crystal & space group & system & functional & remark & result \\
\hline
a-Zn$_{0.6}$Ho$_{0.4}$O$_{1.2}$ on top of 1L tungsten diselenide & - & - & ML-r2SCAN with hybrid band edges & a learned potential made the glass; this method failed a lab check; 4f levels left out & electron barrier 0.99 eV \\
Ge$_{24.6}$Al$_{9.4}$Bi$_7$O$_{28.9}$N$_{30}$ glass & - & - & ML-DFT-r2SCAN & a learned potential made the glass & static dielectric constant 13.0 \\
LiCaSb & P63mc & at 300 K & ML-DFT-r2SCAN & - & isotopically pure lattice thermal conductivity 3.8 W/(m K) \\
C$_{32}$H$_{22}$As$_2$N$_4$O$_2$ & P$\bar{1}$ & - & ML-r2SCAN+rVV10 & - & bulk modulus 11.8 GPa \\
Ti$_3$Br$_7$Cl & Cm & - & ML-r2SCAN+U & - & estimated band gap 0.94 eV \\
Ni$_2$CuFeAl$_3$Mg (1 1 1) surface & P4/mmm & - & ML-DFT-r2SCAN & - & work function 4.25 eV \\
rubidium iron selenide Rb$_2$Fe$_3$Se$_4$ & P$\bar{1}$ & (0 0 1) surface plane & ML-DFT-r2SCAN & - & surface energy 0.19 J/m2 \\
Mn$_9$Al$_8$Pd$_3$Pt$_{12}$ intermetallic & Pmmm & - & ML-DFT (LDA) & - & shear modulus 79 GPa \\
Cu21Si7AsRu2 & Pmmn & - & ML-DFT-r2SCAN & - & resistivity at 300 K 22.7 μΩ cm \\
Au$_3$Cu in contact with indium arsenide (100) & - & - & ML-DFT-r2SCAN & - & interface energy 0.56 J/m² \\
LiGeBO$_4$ & I$\bar{4}$ & Sb$_{\mathrm{Ge}}$ center & ML-DFT-HSE06 & further charges may be stable & transition level above valence band (+1/0) 4.14 eV \\
Hf & P6$_3$/mmc & Ir in dilute solid solution & ML-DFT-r2SCAN & - & heat of solution from its element -0.38 eV \\